Output of a DFT surrogate.

The point defect Na(i) in monoclinic Na2CeYS4 (space group P2/m) (at the chemical potential limit most favorable to the defect) was studied in ML-r2SCAN+rVV10 with HSE06 band edges (remark: further charges may be stable), where its E_form (EF at midgap) equals 0.6 eV.